# Neural-network predictions for known or invented materials (not simulated directly)

According to ML-DFT (r2SCAN), GdCd15GaGe15As24P8 (space group #1) has a formation enthalpy of -0.2 eV/atom.

At the ML-hybrid DFT (HSE06) level, Eu3GaN3 (space group #64) shows an estimated band gap Eg of 0.0 eV.

At the ML-DFT (r2SCAN) level, the neutral Se vacancy (V_Se) in LiBaScSe3 (space group #63) (selenium-rich environment) shows a formation energy of 4.1 eV.

At the ML-r2SCAN+rVV10 level, a neutral Al vacancy in KSrAl3 (space group I4mm) (Al-rich) shows a formation energy of 1.1 eV.

At the ML model of the study of a defect (r2SCAN+rVV10, against HSE06's band edges) level, interstitial H in Ag2CdSnSe2S2 (space group C2) (remark: further charges may be stable) shows a mid-gap defect formation energy in the most favourable chemical-potential limit of 1.1 eV.

At the ML-DFT (r2SCAN) level, the (109) facet of Mn2Ir5Cu2 (space group #139) shows a WF of 5.1 eV.

At the ML-DFT (r2SCAN) level, Rh3Co/amorphous ZrO2 (remark: a learned potential made the glass; this method failed a lab check) shows a gate electrode EWF of 4.7 eV.

At the ML-DFT (r2SCAN) level, Rb2Zr5Sc2GeO16 (space group #8) shows an estimated band gap Eg of 4.3 eV.

According to ML-r2SCAN+rVV10, Cs5TlCl6 (space group C2/m) (remark: without LO-TO splitting) has a highest phonon wavenumber at q = 0 (without LO–TO splitting) of 164 cm⁻¹.

According to ML-DFT (r2SCAN), the (100) surface of Mg4Au5Ge (space group P4/mmm) has a specific surface energy of 0.9 J m-2.

According to ML-DFT (r2SCAN), a neutral Sn vacancy in YPd2Sn2 (space group I4/mmm) (Sn-rich) has a formation energy of 1.5 eV.

According to ML-DFT (r2SCAN), the (11-26) facet of Sc6(CN2)3N4 (space group #166) (from the bulk band edges) has a VBM depth below vacuum of 5.1 eV.

At the ML-DFT (r2SCAN) level, amorphous Sr37As35Sc28 oxide (remark: a learned potential made the glass) shows a formation energy per atom (ΔEf) of -2.9 eV/atom.

According to ML-HSE06 with spin–orbit coupling, Zn0.6875Cd0.3125S/GaAs0.9375P0.0625 on Ge(110) (remark: this method failed a lab check) has a conduction band offset ΔEc (positive if lower in the first layer) of 0.2 eV.

According to ML-r2SCAN+rVV10, a-La2O3-Ga2O3-HfO2 (33.3 mol% Ga2O3 and 14.8 mol% HfO2, balance La2O3) (remark: a learned potential made the glass) has a Young's modulus of elasticity of 87 GPa.

At the ML-r2SCAN with HSE06 band edges level, a La-on-In antisite (La_In) in La3InO6 (space group #36) (remark: further charges may be stable) shows a (+/0) thermodynamic transition level above the valence band edge of 0.8 eV.

At the ML-DFT (r2SCAN) level, Pb2SnO6 (space group #136) shows a compression modulus of 164 GPa.

According to ML-PBEsol+U, Rb8Be7SbAs7C2O34 (space group #156) has an εs of 7.

According to ML-r2SCAN+rVV10, two-layer Mg3Si2S5(SH)4 (bulk space group 185) (remark: this method failed a lab check) has a separation energy per unit area of 0.23 J m-2.

At the ML-hybrid DFT (HSE06) level, CsGaSnTe4 (space group P4/n) shows an estimated band gap Eg of 1.3 eV.

According to ML-r2SCAN+rVV10, MgWO4(010) covered by BaS(100) (remark: this method failed a lab check) has a work of separation per unit area of 0.5 J m-2.

According to ML-r2SCAN, quasi-harmonic to first order, Ta5Ga2C3 (space group #166) has a direction-averaged linear expansion coefficient αL(300 K) computed with the r2SCAN functional of 6 10⁻⁶/K.

According to ML-DFT (r2SCAN), InTc/amorphous Al2O3 (remark: a learned potential made the glass) has a work of separation W_sep without relaxation of 0.4 J m-2.

At the ML-hybrid DFT (HSE06) level, Cs3ICl2 (space group P-3m1) shows an estimated band gap Eg of 5.1 eV.